Rough figures, taken from calculations and perturbed at random

HfO2 (Pca21), N interstitial [-3], polar orthorhombic by approximate HSE06 (remark: r2SCAN's barrier changed by -0.35 eV from the smaller supercell to the larger, so it may not be converged in the cell's size) => kinetic barrier to long-range diffusion (along [0 0 1]) 1.13 eV
zinc-blende AlAs, Sc_Al bound to a nearest-neighbour Al vacancy in charge state -3 by approximate HSE06 => activation energy for migration (in all three dimensions) 1.87 eV